CaIn₄Zn₂ (I4/mmm, #139); ML-DFT-r2SCAN; electronic DOS at the Fermi energy: 0.38 per eV per atom
Hg2CeO4 (Pbam); ML-DFT-HSE06; density: 9 g/cm³